# Properties predicted by machine learning for real and hypothetical materials (not first-principles results)

compound & symmetry & case & functional & remark & result \\
\hline
K$_{3}$NaLi$_{8}$As$_{4}$ & #18 & - & ML-r2SCAN meta-GGA & without LO-TO splitting & top zone-centre optical mode 427 cm-1 \\
Ni$_{2}$SnO$_{4}$ & #91 & Ni interstitial migration, ion charge: 2, path: the easiest & ML-HSE06 on a learned potential's paths & - & migration barrier E$_{m}$ 0.6 eV \\
a-SiO$_{2}$ covered by crystalline PdRe & - & - & ML-r2SCAN meta-GGA & a learned potential made the glass; this method failed a lab check & effective gate work function φ$_{m}$,eff 4.6 eV \\
MgSc$_{2}$Ga$_{2}$O$_{7}$ & #6 & - & ML-r2SCAN meta-GGA & without LO-TO splitting & top zone-centre optical mode 724 cm-1 \\
Ni10Pt9H2 & R-3m & (0001) surface & ML-r2SCAN meta-GGA & - & surface energy 1.0 J/m² \\
CsK$_{2}$Mg$_{3}$F$_{9}$ & #63 & S$_\text{F}$ & ML-DD-RSH-CAM & further charges may be stable & (0/−) CTL above the VBM 7.4 eV \\
Na3Li9Gd4P8 & I-4m2 & - & ML-r2SCAN meta-GGA & - & high-frequency dielectric constant ε$_{∞}$ (r2SCAN) 9 \\
Zr (zirconium) & #194 & isolated B solute atom & ML-r2SCAN meta-GGA & - & enthalpy of dissolution of the solute from its elemental form 0.1 eV \\
Li$_{2}$CaBr$_{4}$ & #62 & (101) facet & ML-r2SCAN meta-GGA & - & ionization energy 7.0 eV \\
TmSnGa & #189 & - & ML-r2SCAN meta-GGA & - & bulk modulus K 69 GPa \\
crystalline Ta3NbC4 on amorphous ZrO2 & - & - & ML-r2SCAN meta-GGA & a learned potential made the glass & unrelaxed work of separation 2.0 J/m² \\
MgGaF$_{5}$ & #20 & Cr$_\text{Mg}$ & ML-r2SCAN with HSE06 band edges & further charges may be stable & (+/0) CTL above the VBM 5.3 eV \\